Task: estimate the ML-r²SCAN+U result for Y2NiGeO6 in #1.
Answer: maximum atomic magnetic moment μ_max 1.69 Bohr magnetons

Q: What does ML-r²SCAN give for the sodium vanadium telluride NaV6Te8 in #3?
A: The maximum atomic magnetic moment μ_max is 2.38 Bohr magnetons.

Q: What does ML-r²SCAN give for Pb2FeMoO6 in Fm-3m?
A: The maximum atomic magnetic moment μ_max is 3.88 Bohr magnetons.

Task: estimate the ML-r²SCANh result for the niobium cerium oxide NbCeO4 in #2.
Answer: maximum atomic magnetic moment μ_max 0.86 Bohr magnetons